Crystal  Space group  Case  Functional  Remark  Result
amorphous Zn28Sb9In24Se39  -  -  ML-r2SCAN+rVV10  a learned potential made the glass  volumetric mass density 5.6 g/cc
Zr₃Fe/AlAs (110) interface  -  -  ML-r2SCAN with HSE06 band edges  this method failed a lab check  Schottky barrier height for electrons 0.6 eV
Ca5Au3 on 3C-SiC(001)  -  -  ML-r2SCAN  -  areal energy density of the interface 1.5 J/m²
ZnS₀.₃₁₂₅Te₀.₆₈₇₅/Al₀.₉₃₇₅Ga₀.₀₆₂₅As (substrate: CdSe(001))  -  -  ML-HSE06+SOC  this method failed a lab check  valence band lineup (ZnS₀.₃₁₂₅Te₀.₆₈₇₅ measured from Al₀.₉₃₇₅Ga₀.₀₆₂₅As) 0.0 eV
GdB₆/AlN (101̄0) interface  -  -  ML-r2SCAN with HSE06 band edges  this method failed a lab check; 4f levels left out  Schottky barrier height for electrons 2.3 eV
amorphous Si90Ga7Y3 oxide  -  -  ML-r2SCAN  a learned potential made the glass  predicted E_g including tail states 5.0 eV
grossular garnet Al₂Ca₃O₁₂Si₃  -  F replacing O  ML-r2SCAN with HSE06 band edges  further charges may be stable  charge-state transition level (0/1+) referenced to the VBM 5.8 eV
Ag₃In(213̄0) surface  P6₃/mmc, #194  -  ML-r2SCAN  -  surface energy σ 0.9 J/m²
C₄FeLa₃Mn₃Zr  I4mm, #107  -  ML-r2SCAN  -  formation energy per atom -0.2 eV atom⁻¹
Pd3Te  Fm-3m  -  ML-r2SCAN  -  bare plasma frequency ω_pl 5.6 eV
AgPtY₂  P3₂21, #154  -  ML-r2SCAN  -  shear modulus of elasticity 24 GPa
CuO₈P₂V  P3̄m1, #164  -  ML-r2SCAN  -  formation energy per atom -2.1 eV atom⁻¹
Al₃CrFe₄N₈  Pm3̄m, #221  -  ML-r2SCAN  -  bulk modulus B 248 GPa
non-crystalline 38Al₂O₃-17.1La₂O₃-24.8HfO₂-20.2MgO (mol%)  -  -  ML-r2SCAN+rVV10  a learned potential made the glass  elastic modulus (E) 117 GPa
SrB2O4  Pccn  -  ML-HSE06  -  ε_∞ 2.6
Ca₂PoSrTe₂  P4₂/mnm, #136  -  ML-r2SCAN  -  ε_elec from r2SCAN 5.9